Estimates for ideal, clean interfaces

estimated r2SCAN+rVV10 run on monoclinic NbSe₃ (001)/orthorhombic Cu₂GeTe₃ (010) interface finished: work of separation = 0.4 J/m²
estimated r2SCAN+rVV10 run on P21/c LaTaO4(100) on P-4m2 AlGaAs2(100) [zincblende (110)] finished: work of separation = 1.3 J/m²
estimated r2SCAN+rVV10 run on cubic HfC (100)/tetragonal Nb₅Te₄ (110) interface finished: work of separation = 0.9 J/m²
estimated r2SCAN+rVV10 run on cubic Ra (110)/monoclinic V₂O₅ (001) interface (remark: this method failed a lab check: work of separation) finished: work of separation = 3.4 J/m²